These calculated values have been blurred a little, so none is exact.

This section concerns interfacial Cd occupying Al or Ga lattice sites in the Al0.5Ga0.5As/GaAs(001) heterostructure (sheet concentration of 1.56×10¹⁴ atoms/cm²), whose interfacial segregation energy relative to bulk GaAs in approximate DFT-HSE06 is 0.04 eV.
Approximate DFT-HSE06 puts the interfacial segregation energy relative to bulk GaN for Bi in place of N at the interface of In0.25Ga0.75N on GaN(0001) (2.85×10¹⁴ per cm²) at about -0.7 eV.
This section concerns the Si0.5Ge0.5/Si(001) heterostructure with an interfacial Ge or Si atom replaced by Te (sheet concentration of 1.69×10¹⁴ atoms/cm²) (remark: the alloy is an ordered stand-in), whose ΔE_seg (bulk Si → interface) in approximate DFT-HSE06 is 0.01 eV.
With exchange and correlation described by approximate DFT-r2SCAN, the ΔE_seg (bulk Si → interface) for the Si0.75Ge0.25/Si(001) interface containing O interstitials (sheet concentration of 0.84×10¹⁴ atoms/cm²) (remark: the alloy is an ordered stand-in; a nearly equal site gives another shift) is about -0.1 eV.
With approximate DFT-r2SCAN, the ΔE_seg (bulk Ge → interface) for substitutional Al on Ge or Si sites at the Ge/Si(110) interface (sheet concentration of 1.59×10¹⁴ atoms/cm²) is about 0.02 eV.
Applied to the GaAs/Ge(110) interface containing Cl interstitials (sheet concentration of 1.46×10¹⁴ atoms/cm²), approximate DFT-HSE06 gives the ΔE_seg (bulk Ge → interface) as about -0.3 eV.
With the approximate DFT-r2SCAN functional, the interfacial segregation energy relative to bulk Si0.5Ge0.5 for the Si0.5Ge0.5/Si(110) heterostructure with an interfacial Ge or Si atom replaced by N (sheet concentration of 1.19×10¹⁴ atoms/cm²) (remark: another sort of site lies lower; the alloy is an ordered stand-in) works out to about 0.00 eV.
With approximate DFT-HSE06, the interfacial segregation energy relative to bulk Si0.5Ge0.5 for P in place of Ge or Si at the interface of Si0.5Ge0.5 on Si(111) (1.95×10¹⁴ per cm²) (remark: the alloy is an ordered stand-in) is -0.1 eV.
For the interfacial segregation energy relative to bulk In0.5Al0.5As of interfacial Te occupying As or P lattice sites in the In0.5Al0.5As/InP(001) heterostructure (sheet concentration of 1.43×10¹⁴ atoms/cm²), approximate DFT-r2SCAN yields about -0.1 eV.
Here the interfacial segregation energy relative to bulk InP for interfacial Te occupying As or P lattice sites in the In0.5Ga0.5As/InP(001) heterostructure (sheet concentration of 1.43×10¹⁴ atoms/cm²) is given by approximate DFT-r2SCAN as -0.13 eV.
Checked the approximate DFT-r2SCAN interfacial segregation energy relative to bulk Al0.5Ga0.5As for interfacial Sn occupying Al or Ga lattice sites in the Al0.5Ga0.5As/GaAs(001) heterostructure (sheet concentration of 0.78×10¹⁴ atoms/cm²) and got about 0.02 eV.
When the In0.5Al0.5As/In0.5Ga0.5As(001) heterostructure with an interfacial As atom replaced by S (sheet concentration of 1.44×10¹⁴ atoms/cm²) is treated with approximate DFT-r2SCAN, the interfacial segregation energy relative to bulk In0.5Ga0.5As is about -0.01 eV.
According to approximate DFT-HSE06, the interfacial segregation energy relative to bulk In0.5Ga0.5P for interfacial N occupying As or P lattice sites in the In0.5Ga0.5P/GaAs(001) heterostructure (sheet concentration of 1.56×10¹⁴ atoms/cm²) equals about -0.1 eV.
